Surrogate-model predictions

Within surrogate HSE, sulfur substituting for oxygen next to scandium substituting for gallium in monoclinic Ga2O3 is found to have a binding energy (positive if they attract) (S_O(+4) + Sc_Ga(0) + h⁺ → S_O–Sc_Ga(+5)) of 0.24 eV.
Within ML-HSE, Si on O's site next to Y on Si's site in alpha-quartz SiO2 (P3221) is found to have a binding energy (positive if they attract) (Si_O(0) + Y_Si(-1) → Si_O–Y_Si(-1)) of 1.08 eV.
Within surrogate HSE, carbon substituting for indium next to zirconium substituting for indium in c-In2O3 is found to have a binding energy (positive if they attract) (Fermi level at the host's own trapped hole's level) of -0.1 eV.
Within ML-HSE, P on Al's site next to interstitial Ni in θ-Al2O3 (C2/m) (remark: shallow levels aren't counted) is found to have a transition level above valence band (+4/+3) of 1.35 eV.
Lithium substituting for silicon next to a hydrogen interstitial defect in beta-Si3N4 was studied in surrogate HSE, where its binding energy (positive if they attract) (Li_Si(-1) + H_i(+1) → Li_Si–H_i(0)) equals 1.97 eV.
Within ML-predicted HSE, sodium substituting for magnesium next to a carbon interstitial defect in B1 MgO (remark: shallow levels aren't counted) is found to have a transition level above valence band (+3/+1) of 2.02 eV.
Hf_i diffusion in diamond-cubic Ge (Fd-3m, cubic) (q = 0) was studied in estimated HSE, where its migration barrier equals 1.77 eV.
Within surrogate r²SCAN, Fe_i diffusion in wurtzite BeO (P6_3mc, hexagonal) (q = +3) is found to have a migration barrier of 1.7 eV.
Within ML-HSE, iron substituting for hafnium next to a chlorine interstitial defect in HfSiO4 (I4_1/amd, tetragonal) (remark: shallow levels aren't counted) is found to have a transition level above valence band (-1/-2) of 4.56 eV.
Within ML-estimated HSE, N on O's site next to Sb on Y's site in cubic Y2O3 (Ia-3) is found to have a binding energy (positive if they attract) (N_O(+4) + Sb_Y(+2) → N_O–Sb_Y(+6)) of -1.63 eV.
Niobium substituting for zirconium next to titanium substituting for zirconium in monoclinic ZrO2 (P2_1/c, monoclinic) was studied in surrogate HSE (remark: shallow levels aren't counted), where its transition level above valence band (-1/-2) equals 4.66 eV.
Within surrogate r²SCAN, Cr migration by the interstitial mechanism in C (Fd-3m) (diamond-cubic, charge 0) is found to have a migration barrier of 2.87 eV.
Aluminum substituting for tungsten next to selenium substituting for sulfur in tungstenite (WS2) (P6_3/mmc, hexagonal) was studied in ML-estimated HSE (remark: shallow levels aren't counted), where its transition level below conduction band (-1/-2) equals 0.95 eV.
Carbon substituting for oxygen next to phosphorus substituting for tin in tetragonal rutile SnO2 was studied in ML-estimated HSE, where its binding energy (positive if they attract) (Fermi level at mid-gap) equals 0.99 eV.
Within surrogate HSE, a cobalt interstitial defect next to a fluorine interstitial defect in 4H-SiC (P6_3mc, hexagonal) is found to have a binding energy (positive if they attract) (Co_i(0) + F_i(-1) → Co_i–F_i(-1)) of 0.54 eV.
Within ML-estimated HSE, Ni on Ga's site next to Re on Ga's site in zinc-blende GaAs (F-43m) is found to have a binding energy (positive if they attract) (Ni_Ga(-1) + Re_Ga(0) → Ni_Ga–Re_Ga(-1)) of 0.05 eV.
Carbon substituting for zirconium next to fluorine substituting for oxygen in ordered Hf0.5Zr0.5O2 (Pc, monoclinic) (ordered mixed crystal) was studied in surrogate HSE, where its binding energy (positive if they attract) (C_Zr(0) + F_O(+1) → C_Zr–F_O(+1)) equals 0.79 eV.
Nitrogen substituting for oxygen next to tungsten substituting for titanium in anatase (TiO2) was studied in surrogate HSE, where its binding energy (positive if they attract) (Fermi level at the conduction band's bottom) equals 0.29 eV.
Si_i diffusion in zincblende ZnTe (F-43m, cubic) (q = -2) was studied in estimated HSE, where its migration barrier equals 0.77 eV.
Within ML-HSE, Mo_i diffusion in fluorite-type CaF2 (Fm-3m, cubic) (q = 0) is found to have a migration barrier of 1.3 eV.
Arsenic substituting for phosphorus next to chlorine substituting for phosphorus in zincblende InP was studied in ML-HSE (remark: shallow levels aren't counted), where its transition level below conduction band (+2/0) equals 0.25 eV.
Beryllium substituting for zinc next to antisite indium on the oxygen sublattice in InGaZnO4 (P2/m, monoclinic) (ordered mixed crystal) was studied in ML-estimated HSE (remark: shallow levels aren't counted), where its transition level above valence band (+3/+1) equals 1.9 eV.
Within estimated r²SCAN, Mg migration by the vacancy mechanism in NiSi (Pnma) (orthorhombic, on Si's site, paired with a vacancy of Si) is found to have a migration barrier of 1.84 eV.
Within ML-HSE, potassium substituting for molybdenum next to lutetium substituting for molybdenum in 2H-MoS2 is found to have a binding energy (positive if they attract) (Fermi level at mid-gap) of 0.34 eV.
Within estimated HSE, arsenic substituting for selenium next to phosphorus substituting for selenium in 2H-WSe2 (P6_3/mmc, hexagonal) is found to have a binding energy (positive if they attract) (As_Se(0) + P_Se(-1) → As_Se–P_Se(-1)) of 0.1 eV.
Migration of the Nb_Ta–V_Ta pair in rocksalt TaC (Fm-3m, cubic) was studied in ML-r²SCAN, where its migration barrier equals 5.17 eV.
Migration of the Na_Y–V_Y pair in rhombohedral YOF (R-3m, rhombohedral) (q = -5) was studied in estimated HSE, where its migration barrier equals 2.62 eV.
Within estimated HSE, Re on Sc's site next to Zr on Sc's site in cubic Sc2O3 (Ia-3) is found to have a binding energy (positive if they attract) (Re_Sc(-1) + Zr_Sc(+1) → Re_Sc–Zr_Sc(0)) of 0.57 eV.
A vacancy on the gallium sublattice next to a nitrogen self-interstitial in wurtzite GaN was studied in ML-estimated HSE, where its binding energy (positive if they attract) (v_Ga(0) + N_i(+1) → v_Ga–N_i(+1)) equals 3.89 eV.
Within ML-predicted r²SCAN, I migration by the vacancy mechanism in InGaAs2 (P-4m2) (ordered zinc-blende, on As's site, paired with a vacancy of As, charge -1) is found to have a migration barrier of 2.85 eV.
Al_i diffusion in orthorhombic Si2N2O (Cmc2_1, orthorhombic) (q = -1) was studied in ML-predicted r²SCAN, where its migration barrier equals 1.41 eV.
Within estimated HSE, Br on O's site next to N on O's site in hexagonal La2O3 (P-3m1) is found to have a binding energy (positive if they attract) (Br_O(+1) + N_O(+5) → Br_O–N_O(+6)) of 0.08 eV.